Surrogate-model predictions

Q: What does surrogate r2SCAN+rVV10 give for Pnma La2TiO5(100) on I-42d ZnSnP2(110)?
A: The work of separation per unit area is 1.54 J m-2.

Q: What does surrogate r2SCAN+rVV10 give for P63/mmc NiAs(10-11) on Fm-3m Cu(100)?
A: The work of separation per unit area is 2.56 J m-2.

Q: What does surrogate r2SCAN+rVV10 give for PrCd(100) on YPt2(111)?
A: The work of separation per unit area is 3.16 J m-2.

Q: What does surrogate r2SCAN+rVV10 give for V2B3(111) on Ag2BaS2(0001) (remark: this method failed a lab check: work of separation)?
A: The work of separation per unit area is 1.42 J m-2.

Q: What does surrogate r2SCAN+rVV10 give for CuAu3(111) on Bi2Te3(0001) (remark: this method failed a lab check: work of separation)?
A: The work of separation per unit area is 0.83 J m-2.

Q: What does surrogate r2SCAN+rVV10 give for Pt3Te4(0001) on Nb4O5(101)?
A: The work of separation per unit area is 1.3 J m-2.

Task: estimate the surrogate r2SCAN+rVV10 result for LaSe(100) on YSe(100).
Answer: work of separation per unit area 0.6 J m-2

Q: What does surrogate r2SCAN+rVV10 give for I4/m Nb5Te4(110) on P63/mmc CrSb(0001)?
A: The work of separation per unit area is 1.14 J m-2.

Q: What does surrogate r2SCAN+rVV10 give for P-6m2 MoP(0001) on I-42d CuInSe2(101) (remark: this method failed a lab check: work of separation)?
A: The work of separation per unit area is 3.2 J m-2.

Q: What does surrogate r2SCAN+rVV10 give for HfB12(100) on HfSi2(010)?
A: The work of separation per unit area is 4.42 J m-2.

Task: estimate the surrogate r2SCAN+rVV10 result for Fm-3m Al(100) on Cmcm ZrGe2(010).
Answer: work of separation per unit area 2.54 J m-2

Task: estimate the surrogate r2SCAN+rVV10 result for Cu2HgGeS4(110) on CuAlS2(110).
Answer: work of separation per unit area 1.08 J m-2

Task: estimate the surrogate r2SCAN+rVV10 result for NdPt2(100) on Cu(110).
Answer: work of separation per unit area 3.05 J m-2

Task: estimate the surrogate r2SCAN+rVV10 result for I-42d MgGeAs2(001) on P42/mnm GeO2(110).
Answer: work of separation per unit area 1.62 J m-2

Q: What does surrogate r2SCAN+rVV10 give for FeCo(110) on cubic CdS(110) (remark: this method failed a lab check: work of separation)?
A: The work of separation per unit area is 1.89 J m-2.

Q: What does surrogate r2SCAN+rVV10 give for TaB(010) on YCuS2(100) (remark: this method failed a lab check: work of separation)?
A: The work of separation per unit area is 1.91 J m-2.